Machine-learning estimates, not calculations

1. beta-gallium oxide, complex of Nb replacing Ga and B replacing Ga: surrogate hybrid DFT (HSE06) (remark: shallow levels aren't counted) (2+/+) double donor level above the valence band 2.88 eV
2. α-alumina (space group R-3c), complex of Ta replacing Al and Li replacing Al: ML-estimated hybrid DFT (HSE06) (remark: shallow levels aren't counted) (+/0) donor level above the valence band 0.69 eV
3. zinc-blende silicon carbide, complex of O replacing C and Be replacing Si: ML-estimated hybrid DFT (HSE06) (remark: shallow levels aren't counted) (+/0) donor level above the valence band 0.04 eV
4. germanium-I, complex of a Cr interstitial and a Co interstitial: ML-hybrid DFT (HSE06) (remark: shallow levels aren't counted) (2+/+) double donor level above the valence band 0.31 eV